# ML estimates for materials that may not exist (not first-principles results)

Task: estimate the ML-r2SCAN+rVV10 and r2SCAN result for In₃AsSe₃ (Cm, no. 8).
Answer: highest infrared intensity among the vibrational modes 217 km/mol

Task: estimate the ML-r2SCAN result for AsO₂F (Cc, no. 9).
Answer: highest infrared intensity among the vibrational modes 536 km/mol

Q: What does ML-r2SCAN+rVV10 and r2SCAN give for C₂₈H₃₆S₂ (P1̄, no. 2)?
A: The highest infrared intensity among the vibrational modes is 939 km/mol.

Q: What does ML-r2SCAN give for ZrTeO₄ (Cm, no. 8)?
A: The highest infrared intensity among the vibrational modes is 1276 km/mol.

Q: What does ML-r2SCAN give for TbBi₂O₄Cl (P4/mmm, no. 123)?
A: The highest infrared intensity among the vibrational modes is 4321 km/mol.

Q: What does ML-r2SCAN give for Ga₇AlP₈ (C2, no. 5)?
A: The highest infrared intensity among the vibrational modes is 1405 km/mol.

Task: estimate the ML-r2SCAN+U and HSE06 result for Mn3(PO4)2 (P21/c).
Answer: highest infrared intensity among the vibrational modes 1501 km/mol

Q: What does ML-r2SCAN+U and HSE06 give for HfZr₃Mn₃Rh₃O₁₇ (P1̄, no. 2)?
A: The highest infrared intensity among the vibrational modes is 3380 km/mol.

Q: What does ML-r2SCAN+rVV10 and r2SCAN give for SrLaAgSe₃ (Cmcm, no. 63)?
A: The highest infrared intensity among the vibrational modes is 390 km/mol.

Task: estimate the ML-PBEsol+U result for CaCr₂NiAs₄O₁₄ (Cc, no. 9).
Answer: highest infrared intensity among the vibrational modes 1641 km/mol

Task: estimate the ML-r2SCAN+U and HSE06 result for La2NiCoO6 (R-3).
Answer: highest infrared intensity among the vibrational modes 2200 km/mol

Q: What does ML-r2SCAN give for AuGa(BrO4)2 (C2/m)?
A: The highest infrared intensity among the vibrational modes is 2001 km/mol.